According to ML-r2SCAN and r2SCAN+rVV10, orthorhombic Zn$_{2}$GeS$_{2}$ (space group #44) has a static dielectric constant of 10.7.

According to ML-DFT (r2SCAN), monoclinic As$_{2}$Se$_{5}$ (space group #12) has a static dielectric constant of 16.6.

According to ML-DFT (r2SCAN), hexagonal RbGe$_{3}$NbO$_{9}$ (space group #188) has a static dielectric constant of 9.8.

According to ML-DFT (r2SCAN), trigonal WPdCaO$_{6}$ (space group #149) has a static dielectric constant of 16.3.

At the ML-r2SCAN and r2SCAN+rVV10 level, BaLaBi2S6 (space group P21/c) shows a static dielectric constant of 32.1.

At the ML-DFT (r2SCAN) level, monoclinic Ge$_{2}$Si (space group #5) shows a static dielectric constant of 15.0.

At the ML-DFT (r2SCAN) level, Rb2Al2O(OH)6 (space group P-1) shows a static dielectric constant of 6.23.

According to ML-r2SCANh, triclinic C$_{5}$H$_{11}$NO$_{5}$S (space group #2) has a static dielectric constant of 3.96.